A fitted model's guesses:

With ML-r2SCAN with HSE06's shift, we obtain for amorphous Si61B24Mg10Al5 oxide (remark: a learned potential made the glass; this method failed a lab check) a predicted Tauc band gap of 7.3 eV.
With ML-r2SCAN+rVV10, we obtain for amorphous barium tin zinc indium oxide (Ba₀.₃₉Sn₀.₃₅Zn₀.₁₇In₀.₀₉O₁.₃₉₅) (remark: a learned potential made the glass) a Young's modulus of 66 GPa.
With ML-r²SCAN, we obtain for the samarium bismuth oxide SmBiO₃ (C2/c) (at 300 K) a lattice thermal conductivity κl in the absence of isotopic disorder of 1.8 W m-1 K-1.
Calculations on GaRuSe2 (Pmmm) with ML-r2SCAN+rVV10 yield a K0 of 91 GPa.
Calculations on Cl₄Cs₂GeI₂ (P1) with ML-r2SCAN+rVV10 yield an effective mass (holes) of 1.8 m0.
With ML-r2SCAN+rVV10, we obtain for amorphous PLaON (19.3 at.% P, 15.8 at.% La, 50.6 at.% O and 14.3 at.% N) (remark: a learned potential made the glass) an energy of formation of -2.8 eV per atom.
With ML-r2SCAN+rVV10, we obtain for a dilute Si solute in elemental bismuth (R3̄m) a dissolution energy from the elemental solute of 1.2 eV.
With ML-r2SCAN+rVV10 with HSE06 band edges, we obtain for Ta on the Th site in yttrium thorium tin selenide Y₂Th₄SnSe₁₂ (P1̄) (remark: further charges may be stable) a (+/0) thermodynamic transition level above the valence band edge of 1.0 eV.
Calculations on intermetallic YBeGa₅ (P4/mmm) with ML-r²SCAN yield an intraband plasma frequency of 6.5 eV.
With an ML model of the study of adsorption in HSE06 (starting from r2SCAN's structures), we obtain for the (001) surface of CaPd4Mg6Au2 (Immm) a HSE06 adsorption energy of CO of -0.6 eV.
Calculations on the magnesium technetium hydride Mg₃TcH₇ (P6₃/mmc) with ML-r²SCAN yield an effective mass (holes) of 5 m0.
With ML-r2SCAN with HSE06 band edges, we obtain for Ni on Co's site in YCoO3 (Pnma) (remark: further charges may be stable) a (+/0) thermodynamic transition level above the valence band edge of 1.2 eV.
Calculations on intermetallic Ca₉Mg₁₃Zn₂Au (Cmcm) with ML-r²SCAN yield an intraband plasma frequency of 3.3 eV.
With ML-r²SCAN, we obtain for the (201) surface of lanthanum diselenide (Pnma) an ionization potential of 4.7 eV.
Calculations on the (100) surface of Ca2HfMg2GeO8 (Pnma) (from the bulk band edges) with ML-r²SCAN yield an ionization potential of 6.2 eV.
Calculations on an AuSn contact on germanium (110) with ML-r2SCAN with HSE06 band edges (remark: this method failed a lab check) yield an electron Schottky barrier of 0.7 eV.
With ML-HSE06 with spin–orbit coupling, we obtain for the In₀.₈₁₂₅Ga₀.₁₈₇₅As/In₀.₆₈₇₅Al₀.₃₁₂₅As₀.₆₂₅P₀.₃₇₅ heterojunction grown on InP(001) (remark: this method failed a lab check) a VBO (first layer − the second layer) of 0.4 eV.
With ML-r2SCAN+rVV10, we obtain for the cubic molybdenum (100)/cubic boron nitride (110) interface (remark: this method failed a lab check) a work of separation of 2.7 J/m².
Calculations on SiO₂/HfO₂ (amorphous, oxide dipole layer with Ba/V = 50/50) with ML-r²SCAN (remark: a learned potential made the glass; this method failed a lab check; the HfO2 is largely crystalline) yield a threshold voltage shift of -0.77 V.
Calculations on a neutral O vacancy in tin molybdenum oxide Sn₂MoO₅ (P2₁/c) (O-rich) with ML-r2SCAN+rVV10 yield a formation energy of 4.0 eV.
Calculations on the (011) surface of K₄P₂Re₆·4H₂O (P2₁/c) (from the bulk band edges) with ML-HSE06 yield an ionization potential of 3.9 eV.
With ML-HSE06, we obtain for Ce on the Ta site in barium tantalum oxide Ba₄Ta₂O₉ (P6₃/m) (remark: further charges may be stable) a (0/-) thermodynamic transition level above the valence band edge of 1.4 eV.
Calculations on amorphous Si0.9Ba0.1O1.9 on InP with ML-r2SCAN with hybrid band edges (remark: a learned potential made the glass; this method failed a lab check) yield a CBO (insulator − the semiconductor) of 4.0 eV.
Calculations on the Sr₀.₅Pb₀.₅ZrO₃/KNb₀.₂₅Sb₀.₇₅O₃ heterojunction grown on SrTiO₃(001) with an ML model of a dielectric-dependent hybrid with spin–orbit coupling (remark: this method failed a lab check) yield a CBO (second layer − the first layer) of -2.3 eV.